# Neural-network predictions for known or invented materials (not calculations)

ML-r²SCAN gives Zr3IrCu2Sb3 (space group P-62m) an imaginary dielectric function ε2 (interband only) at 0.75 eV of 33.